A machine-learned model estimated all of the following values to approximate the stated functional; they are not calculations or measurements. Some random noise has been added.

Surrogate DFT-HSE06 | a nearest-neighbor Ti_Sn–Sb_O pair in rutile SnO2 (P42/mnm, no. 136) | binding energy E_b (isolated defects minus complex) for neutral defects | 0.37 eV
The surrogate DFT-HSE06 value of the E$_{bind}$ (neutral defects, isolated defects minus complex) for the (Sc$_{i}$ + O$_{i}$) complex in Al1 N1 is 4.23 eV.
Checked the surrogate DFT-HSE06 binding energy (positive if they attract) (between neutral defects) for the Se_{C}-Niᵢ associate in 4H-SiC and got 0.72 eV.
Checked the surrogate DFT-HSE06 complex binding energy (neutral defects, positive = bound) for W on Ga's site next to interstitial H in zinc-blende GaP (F-43m) and got about 1.3 eV.
[surrogate DFT-HSE06] The binding energy Eb (energy released on pairing) for neutral pair from neutral constituents for Pt at the Cd position adjacent to a Ta interstitial defect (Pt_Cd–Taᵢ) in zinc blende cadmium telluride (F-43m, No. 216) is 2.2 eV.
Going by surrogate DFT-HSE06, the binding energy (positive = bound) for neutral defects for the Zn interstitial paired with As replacing Zr in monoclinic O2Zr (P21/c) should be about 2.64 eV.
With exchange and correlation described by surrogate DFT-HSE06, the binding energy (neutral pair relative to its separate neutral parts, positive if bound) for substitutional Mg on the W site and the Pt adatom side by side in single-layer WSe2 is about 2.5 eV.
Checked the surrogate DFT-HSE06 E_bind for neutral defects (energy released on pairing) for the C-P pair (C_{Zn}–P_{S}) in cubic zinc monosulfide and got 4.29 eV.
System: the (Ru_i + Fe_i) complex in zinc-blende GaSb; functional: surrogate DFT-HSE06; pairing energy for neutral defects (> 0 is attractive): about 2.24 eV.
The surrogate DFT-HSE06 data give the E_b (energy released on pairing) for neutral defects for the O_Se–Bᵢ center in zinc monoselenide as about 3.3 eV.
The surrogate DFT-HSE06 E_b for neutral pair from neutral constituents (positive = bound) for Ta on Cd's site next to interstitial Hf in zinc-blende CdTe (F-43m) is 1.29 eV.
Our surrogate DFT-HSE06 estimate of the pairwise binding energy for an adsorbed Sc atom adjacent to a single Ga atom replacing Te in single-layer MoTe2 (remark: all defects neutral) is about 0.5 eV.
Next is the Sc<sub>i</sub>-F<sub>Se</sub> complex in 2H-Se<sub>2</sub>W (P6<sub>3</sub>/mmc), where surrogate DFT-HSE06 puts the binding energy of the complex (neutral pair from neutral constituents, positive means attraction) at 1.7 eV.
In this work, the binding energy E_b (neutral pair from neutral constituents, positive if bound) for molybdenum replacing hafnium complexed with interstitial scandium (Mo(Hf)–Sc(i)) in zircon-type HfSiO4 at the surrogate DFT-HSE06 level is 6.0 eV.
The surrogate DFT-HSE06 prediction for the binding energy E_b for neutral defects (positive means attraction) of a nitrogen substitutional on oxygen adjacent to cobalt at an interstitial site in beta-gallium oxide (C2/m) is about 3.4 eV.
Using surrogate DFT-HSE06, we find that the association energy for neutral pair from neutral constituents (positive = bound) for interstitial chromium complexed with a substitutional titanium impurity at the aluminum site (Cr_i–Ti_Al) in θ-Al2O3 is about 1.2 eV.
The binding energy (positive if they attract) (between neutral defects) for a defect pair of a Fe interstitial defect and the Ti self-interstitial in anatase (titania), according to surrogate DFT-HSE06, is 0.29 eV.
The predicted binding energy (positive if they attract) (between neutral defects) for the (Si_W + Au_W) complex in 2H-tungsten diselenide (P6₃/mmc, No. 194), using surrogate DFT-HSE06, is about 0.8 eV.
